Approximate values from a learned model for possibly hypothetical materials

When a Ba_Cs center in Cs6O21Pb6Si2Sn4 (space group P-31m) is calculated with an ML model of the study of a defect (r²SCAN, against HSE06's band edges, with one trapped carrier's self-interaction removed) (remark: further charges may be stable), the E_form (mid-gap Fermi level, growth conditions favoring the defect) is 0.11 eV.